ML-r2SCAN shifted to the HSE06 gap predicts that hexagonal Rb3AsF8 in No. 186 has a real refractive index (589 nm) of 1.46.
ML-r2SCAN+rVV10 shifted to the HSE06 gap gives triclinic C23H16S in No. 2 a real refractive index (589 nm) of 2.12.
ML-r2SCAN+rVV10 shifted to the HSE06 gap gives rhombohedral UCl2F in No. 160 a real refractive index (589 nm) of 1.99.
ML-r2SCAN+U+rVV10 shifted to the HSE06 gap predicts that triclinic NaV5Br12 (sodium vanadium bromide) in No. 1 has a real refractive index (589 nm) of 1.89.
ML-r2SCAN shifted to the HSE06 gap gives cubic Tl2AgInF6 (thallium silver indium fluoride) in No. 225 a real refractive index (589 nm) of 1.77.
ML-r2SCAN+rVV10 shifted to the HSE06 gap gives monoclinic Ca2MgBi2 intermetallic in No. 14 a real refractive index (589 nm) of 4.44.
ML-r2SCAN shifted to the HSE06 gap gives triclinic MgPb2Ti2O7 (magnesium lead titanium oxide) in No. 2 a real refractive index (589 nm) of 2.26.
ML-r2SCAN+rVV10 shifted to the HSE06 gap predicts that orthorhombic Ba4OSe3 in No. 25 has a real refractive index (589 nm) of 2.25.
ML-r2SCAN+rVV10 shifted to the HSE06 gap predicts that rhombohedral C6H14Cl6N2W in No. 166 has a real refractive index (589 nm) of 1.86.
ML-r2SCAN+U shifted to the HSE06 gap predicts that monoclinic Li3LaBr6 (lithium lanthanum bromide) in No. 5 has a real refractive index (589 nm) of 1.85.
ML-r2SCAN shifted to the HSE06 gap gives BaAsO2Cl in P212121 a real refractive index (589 nm) of 1.88.
ML-r2SCAN+rVV10 shifted to the HSE06 gap gives INa in P21/c a real refractive index (589 nm) of 1.87.